Estimates, from a fitted model

Columns: ML-estimated forbidden gap [electron volts]; ML-estimated atomic volume [Å³]
Al1.94Ga0.06Se3: 3.07 25
divanadium pentasulfide: 0.79 18.3
P0.05S0.95F6: 8.17 13.6
Ba0.3Sr0.7Au2S2: 2.33 24
As32Ru6S21: 1.15 21
Al2FeSe4: 1.93 23
Tb0.98Y1.02O3 (No. 12): 5.23 14.2
Ag5Te5Se12: 1.04 26